Estimates, from a fitted model

For each compound: ML-estimated energy gap [eV]; ML-estimated thermal conductivity [W/(m K)]; ML-estimated enthalpy of formation [eV/at.]; ML-estimated zero-frequency dielectric constant
Dy4Nb2NiS12, 0.87, 1.15, -1.68, 21.7
CeSi2F11 [Ibam], 5.82, 2.11, -3.70, 4.91
BeSiP2, 2.02, 65, -0.50, 10.2
tristrontium diarsenide, 1.17, 1.51, -1.24, 16.1
sodium orthotantalate, 4.69, 2.56, -2.55, 10.7
RbYO2, 5.58, 4.14, -3.03, 12.9
COSCl, 3.74, 1.86, -0.43, 3.94
Nd(AlS2)3, 2.81, 1.22, -1.63, 14.4
Ca3Al2P2.4As1.6, 1.78, 2.50, -1.14, 15.5
Sb1.92P0.08Se3, 1.18, 0.82, -0.24, 81
Pd0.9Cu0.1O, 0.95, 9.5, -0.64, 12.2
Dy0.9Fe0.1SF, 2.23, 2.19, -3.15, 15.0
SnGeS4, 3.07, 2.55, -0.46, 9.0
AgSnAsSe3, 1.29, 0.411, -0.24, 27.7
Ag2GaAlSe3.98Te0.02, 2.19, 0.62, -0.62, 9.0
Cs2AgBi0.11Sb0.89Br6, 2.14, 0.369, -1.23, 13.4